Estimates for ideal, clean interfaces

When hexagonal Ru₇B₃ (112̄0)/cubic Ir (111) is calculated with ML-estimated r²SCAN+rVV10, the ideal work of separation (W_sep) is 5 J m⁻².